Estimated by a model fitted to DFT

hafnon, HfSiO4, single B atom replacing Si as a nearest neighbour of substitutional Re on the Si site | surrogate HSE06 | binding energy associated with B_Si(-1) + Re_Si(+3) → B_Si–Re_Si(+2) 1.11 eV
beta-Si3N4, complex of iodine incorporated on the nitrogen sublattice and the vanadium interstitial | surrogate DFT-HSE06 | binding energy (positive if they attract) (between neutral defects) 1.22 eV
4H-SiC, 1NN complex of N substituting for C with a single Se atom replacing C | estimated HSE06 | binding energy at E_F = the conduction band's bottom 0.42 eV
zircon, ZrSiO4, Ca_Si-Ti_Zr pair | surrogate HSE06 | complex binding energy, Ca_Si(+2) + Ti_Zr(0) → Ca_Si–Ti_Zr(+2) 0.79 eV
Si-I, substitutional As dopant neighboring a vanadium interstitial defect | estimated HSE06 | pairing energy (As_Si (q = +1) + vanadium_i (q = +1) -> (As_Si-vanadium_i) (q = +2), > 0 is attractive) -0.27 eV
wurtzite GaN, single Nb atom replacing Ga next to the Hf-on-Ga substitution | ML-HSE06 | energy lowering upon pairing, Hf_Ga(+1) + Nb_Ga(+1) → Hf_Ga–Nb_Ga(+2) -0.24 eV
low quartz (SiO2), complex of a single Li interstitial and the Te_O substitutional defect at nearest-neighbour separation | ML-predicted HSE06 | charge-conserving binding energy for Te_O(0) + Li_i(+1) → Te_O–Li_i(+1) 0.28 eV
2H-AlN, nearest-neighbour configuration of substitutional Mo on the Al site and the Hf-on-Al substitution | ML-predicted HSE06 | pair binding energy at total charge +3 -0.95 eV
tetragonal SrTiO3, Ba on the Ti site next to a vacancy on the Sr site | ML-HSE06 | neutral complex dissociation energy 0.89 eV
zinc-blende GaAs (space group F-43m), F atom at an interstitial site beside C on the As site | ML-estimated HSE06 | binding energy for all-neutral constituents 1.14 eV
zinc-blende SiGe, substitutional Sn on the Ge site in the first coordination shell of a vacancy left by a missing Ge atom, an ordered alloy | ML-HSE06 | energy gain upon Sn_Ge(0) + v_Ge(-1) → Sn_Ge–v_Ge(-1) 0.44 eV
monoclinic zirconia (space group P2$_{1}$/c), complex of a missing oxygen atom and vanadium at an interstitial site | estimated HSE06 hybrid DFT | E$_{b}$ for v$_{\mathrm{O}}^{-1}$ + vanadium$_{\mathrm{i}}^{-1}$ ⇌ (v$_{\mathrm{O}}$–vanadium$_{\mathrm{i}}$)$^{-2}$ (energy cost of separating the pair) 1.3 eV
β-Ga2O3, Cl_O substitution paired with a F_i interstitial | ML-estimated HSE06 | binding energy of the complex formed via Cl_O(+1) + F_i(0) → Cl_O–F_i(+1) 0.27 eV
C (space group Fd-3m), Pd on C's site next to interstitial H | ML-estimated HSE06 | charge-conserving binding energy for Pd_C(0) + H_i(+1) → Pd_C–H_i(+1) 2.21 eV
bulk hexagonal BN, complex of substitutional tungsten on the boron sublattice and a V_N vacancy | ML-HSE06 | complex binding energy with E_F at the conduction band's bottom 4.34 eV
HfZrO4 (space group Pc), P on Zr's site next to interstitial Co, an ordered alloy | surrogate HSE06 | binding energy of the pair in charge state +2 0.78 eV
monoclinic HfO2, vacancy left by a missing Hf atom and the Ba_Hf substitutional defect side by side | estimated HSE06 | binding energy (positive if they attract) (between neutral defects) 2.66 eV
α-Al2O3, Ge on the Al sublattice next to one S atom in place of a host O atom | ML-estimated HSE06 | binding energy (positive if they attract) (Ge_Al(+1) + S_O(0) → Ge_Al–S_O(+1)) 0.55 eV
zinc-blende InP, nearest-neighbour configuration of B occupying one In site and a single F atom replacing P | ML-estimated HSE06 | binding energy when E_F lies at the conduction band's bottom 0.7 eV
Ge-I, nearest-neighbor pair of an extra, interstitial copper atom and interstitial copper | ML-predicted HSE06 | binding energy for Cu_i(+1) + Cu_i(+1) → Cu_i–Cu_i(+2) -0.13 eV
rhombohedral LaAlO3, one Zn atom in place of a host La atom paired with Sn occupying one La site at nearest-neighbour distance | ML-HSE06 | defect-pair binding energy for Sn_La(+1) + Zn_La(+1) → Sn_La–Zn_La(+2) 0.33 eV
zinc-blende GaP, Se_P-V_P complex | ML-HSE06 | binding energy for E_F pinned at the valence band's top -0.45 eV
α-quartz GeO2 (space group P3121), 1NN complex of K occupying one Ge site with one Zn atom in place of a host Ge atom | ML-predicted HSE06 | binding energy for K_Ge(-1) + Zn_Ge(0) → K_Ge–Zn_Ge(-1) 2.54 eV
orthorhombic Si2N2O, nearest-neighbour configuration of P at a site normally held by Si and one Y atom in place of a host Si atom | surrogate HSE06 | charge-conserving binding energy for P_Si(-3) + Y_Si(-1) → P_Si–Y_Si(-4) -1.07 eV